Estimates, from a fitted model

compound | ML-estimated relative permittivity
Mn2.1Si0.9O4: 10
Ba2As2O7: 9
Rh0.04Co0.96As2 (P21/c): 36
Li3N8: 7.1
Pd3Nb2La7NaO19: 26
Nb4Ca5O15 (P-3c1): 40
Tl2Ge2Pb2O7: 22
Sm2MgPtO6: 16
Fe1.04Te0.76Se0.24: 17
TiYSbO6 (Pnma): 19
Ca0.14Sr0.86MnO3: 49
TaLaBa2O6 (C2/m): 39
AgNb2NdO7: 33
Sc0.09Al0.91N: 11
AgZnNO3: 9
Ag3SnSbS4: 15
TaAlGeO6: 17
Ta2HfCaO8: 26
FeO4: 5.0
PbZr0.48Ti0.52O3: 330
SrSnGe3O9: 9
Mg2C: 15
Ba1.94Sr0.06HoNbCe0.018O6.036: 40
Li3SbB0.0584Fe0.0006O4.089: 11